Compound; Symmetry; System; Method; Remark; Result
amorphous La72Mo28 oxide; -; -; ML-r²SCAN with HSE06's shift; "a learned potential made the glass; this method failed a lab check"; predicted Eg (Tauc) 4.09 eV
a-Si₀.₈₈Ga₀.₀₆Hf₀.₀₆O₁.₉₇; -; -; ML-r²SCAN; a learned potential made the glass; static relative permittivity 4.39
AlP(110)/VB₂ interface; -; -; ML-r²SCAN with HSE06 band edges; this method failed a lab check; Schottky barrier height for electrons 0.62 eV
Y2ThSiON4; Fmm2; -; ML-r²SCAN; -; predicted band gap 2.36 eV
NbRa₅Te₃; Cm; -; ML-r²SCAN+rVV10; -; modulus of rigidity 10.1 GPa
Hf2RhIrAs2; Pm; Si on As's site; ML-r²SCAN with HSE06 band edges; further charges may be stable; (0/-) acceptor level above the valence band 0.00 eV
Ti₂NiGe₂Pd₁₃; C2; -; ML-r²SCAN+rVV10; -; bulk modulus B0 192 GPa
GaKGeSe₄; I4̄; at a temperature of 300 K; ML-r²SCAN+rVV10; -; isotope-pure lattice thermal conductivity (LTC) 0.97 W m⁻¹ K⁻¹
Bi; R3̄m; Zn in dilute solid solution; ML-r²SCAN+rVV10; -; dissolution energy from the elemental solute 0.89 eV
orthoenstatite MgSiO₃; -; Mg-site Li (Li_Mg); ML-HSE06; further charges may be stable; (0/-) acceptor level above the valence band 1.05 eV
In₂K₃BrN₂O₄(011̄2) slab; P3̄m1; -; ML-r²SCAN+rVV10; -; ionization energy 3.95 eV
InAl₂Ba₂Sb₇; R3; -; ML-r²SCAN+rVV10; -; E_form -0.50 eV/atom
HfBi₈Lu₇O₃₂; I4; -; ML-r²SCAN; without LO-TO splitting; highest phonon wavenumber at q = 0 (without LO–TO splitting) 681 1/cm
amorphous Ge20Si9Se71; -; -; ML-r²SCAN with HSE06's shift; "a learned potential made the glass; this method failed a lab check"; predicted Eg (Tauc) 1.73 eV
ScTaAg2N4; Cm; -; ML-r²SCANh; -; E_form -0.57 eV/atom
Si(110) (Fd3̄m)/YNiSb(110) (F4̄3m) junction; -; -; ML-r²SCAN+rVV10; this method failed a lab check; work of separation per unit area 2.14 J/m²
bcc Cr; -; Mn in dilute solid solution; ML-r²SCAN; -; dissolution energy from the elemental solute 0.26 eV
Pd8Ga2S; P1; -; ML-r²SCAN; -; bulk modulus B0 151 GPa
Pmn21 Cu2ZnSiS4(010) on I41/amd TaBO4(100); -; -; ML-r²SCAN+rVV10 with HSE06 band edges; -; VBO (Cu₂ZnSiS₄ relative to TaBO₄) 3.35 eV
AlP₂(111̄) slab; C2/c; -; ML-r²SCAN; -; E_surf 0.77 J/m²
Bi₄ScLa₂C₂₁(001) slab; Fmmm; -; ML-RPBE; -; E_ads(C) from RPBE 4.04 eV
interface of β-Al₀.₇₅In₀.₅Ga₀.₇₅O₃ with β-(AlₓGa₁₋ₓ)₂O₃ (x = 0.375) on β-Al₁.₂₅In₀.₂₅Ga₀.₅O₃(2̄01); -; -; an ML model of a dielectric-dependent hybrid+SOC; this method failed a lab check; VBO (β-Al₀.₇₅In₀.₅Ga₀.₇₅O₃ relative to β-Al₀.₇₅Ga₁.₂₅O₃) 0.46 eV
Al₇Au₆₃Mg₃₀ amorphous alloy; -; -; ML-r²SCAN; "a learned potential made the glass; the modulus is about 15% above a fully relaxed glass's"; Young's modulus E 74 GPa
Fm-3m Al(100) on Immm LiC(011); -; -; ML-r²SCAN+rVV10; this method failed a lab check; work of separation per unit area 0.53 J/m²